Task: estimate the ML-HSE06 with spin-orbit coupling where it matters, averaged at 300 K, over all directions result for SnZnAg2SeS3 (space group P1, triclinic) (carriers: holes).
Answer: avg. mh* at the HSE06 level 0.8 mₑ

Q: What does ML-HSE06 give for Cs2Mo3O12Pt (space group P63, hexagonal)?
A: The estimated bandgap energy is 3.4 eV.

Q: What does ML-r2SCAN give for Ag2FeInCs2Te5 (space group P21/c, monoclinic)?
A: The r2SCAN high-frequency relative permittivity is 7.5.

Task: estimate the ML-r2SCAN with HSE06 band edges result for Mg_Sc in ScBiSr2O6 (space group P21/c, monoclinic) (remark: further charges may be stable).
Answer: charge-state transition level (0/-1) referenced to the VBM 0.9 eV

Task: estimate the ML-r2SCAN result for KCrSe2 (space group R-3m) (at 300 K).
Answer: κL (isotopically pure) 6 W/m·K

Q: What does ML-r2SCAN give for Zn3RuZr2 (space group F-43m, cubic)?
A: The average linear thermal expansion coefficient at room temperature is 11 ppm/K.

Q: What does ML-r2SCAN+rVV10 give for hexagonal NbN (10-12) on top of Ba2CaWO6 (001) (remark: this method failed a lab check)?
A: The interface separation energy is 2.7 J/m².

Q: What does ML-r2SCAN give for PtAl2 on 6H-SiC(0001)?
A: The specific interface energy γi is 1.9 J/m².

Q: What does an ML model of a dielectric-dependent hybrid with spin–orbit coupling give for the β-AlGaO3/β-Al0.75Ga1.25O3 heterojunction grown on β-Al0.75Ga1.25O3(−201) (remark: this method failed a lab check)?
A: The VBM of β-AlGaO3 relative to β-Al0.75Ga1.25O3 is -0.1 eV.

Task: estimate the ML-r2SCAN+rVV10 result for TaFrI6 (space group R-3m, rhombohedral).
Answer: incompressibility 13 GPa

Task: estimate the ML-r2SCAN+rVV10 result for Na3S4 (space group Pm, monoclinic).
Answer: modulus of elasticity in shear 13 GPa

Task: estimate the ML-r2SCAN+rVV10 result for Pd2La2Ca8Se9 (space group R-3c, rhombohedral).
Answer: hole effective mass 0.7 mₑ